Properties predicted by machine learning for real and hypothetical materials (not calculations):

ML-r2SCAN+rVV10 predicts that amorphous 93.6SnO₂-6.4Lu₂O₃ (mol%) (remark: a learned potential made the glass) has a mass density of 6.90 g cm⁻³.
ML-r2SCAN meta-GGA gives Mg3Zn5Pt4O16 (space group Cmm2) an elastic shear modulus of 65 GPa.
an ML model of a dielectric-dependent hybrid + spin-orbit coupling gives β-Al₁.₅Ga₀.₅O₃/β-Ga₂O₃ on a (010) β-AlIn₀.₅Ga₀.₅O₃ substrate (remark: this method failed a lab check) a ΔE_c (β-Ga₂O₃ relative to β-Al₁.₅Ga₀.₅O₃) of -1.41 eV.
ML-r2SCAN meta-GGA gives TiPb in contact with amorphous Al₂O₃ (remark: a learned potential made the glass) an ideal work of separation with unrelaxed surfaces of 0.59 J/m².